Machine-learning estimates for possibly hypothetical materials (not simulated directly):

With ML-r2SCAN, we obtain for W$_{2}$TaN$_{5}$ [P3] a ΔE$_{f}$ of -0.69 eV per atom. Calculations on Ti$_{2}$CoS$_{4}$ [C2/m] with ML-r2SCAN yield a ΔE$_{f}$ of -1.32 eV per atom. Calculations on TiPt8Zn2 [C2/m] with ML-r2SCAN yield a ΔE$_{f}$ of -0.54 eV per atom. With ML-r2SCAN, we obtain for TaGd$_{2}$Ge$_{2}$ [P4/mbm] a ΔE$_{f}$ of -0.67 eV per atom. Calculations on AlPt$_{2}$Sr$_{2}$ [P2$_{1}$/c] with ML-r2SCAN yield a ΔE$_{f}$ of -0.98 eV per atom. With ML-r2SCAN, we obtain for Nb$_{3}$Sc$_{4}$ [R$\bar{3}$] a ΔE$_{f}$ of 0.11 eV per atom. With ML-r2SCAN+rVV10, we obtain for RbCsHBr$_{3}$ [Cmcm] a ΔE$_{f}$ of -1.47 eV per atom. Calculations on Sc5HfCr4 [P4/mmm] with ML-r2SCAN yield a ΔE$_{f}$ of 0.10 eV per atom. With ML-r2SCAN+rVV10, we obtain for In$_{2}$Li$_{2}$GeSe$_{6}$ [Cc] a ΔE$_{f}$ of -0.81 eV per atom. With ML-r2SCANh, we obtain for GaCdCuS$_{3}$ [P$\bar{4}$] a ΔE$_{f}$ of -0.77 eV per atom. Calculations on Sn$_{3}$InBi$_{4}$Sr$_{2}$ [P$\bar{4}$m2] with ML-r2SCAN yield a ΔE$_{f}$ of -0.31 eV per atom. Calculations on SGe$_{2}$P$_{6}$ [P$\bar{1}$] with ML-r2SCAN+rVV10 yield a ΔE$_{f}$ of -0.03 eV per atom. Calculations on Ca2In4Cu3Pt3 [Amm2] with ML-r2SCAN yield a ΔE$_{f}$ of -0.55 eV per atom. With ML-r2SCAN, we obtain for Al$_{3}$InSr$_{3}$C$_{2}$ [P$\bar{6}$2m] a ΔE$_{f}$ of -0.14 eV per atom. With ML-LDA, we obtain for LaZn3Ga2 [Cmcm] a ΔE$_{f}$ of -0.38 eV per atom. Calculations on K2Hg(TeO3)2 [P-1] with ML-r2SCAN yield a ΔE$_{f}$ of -1.28 eV per atom.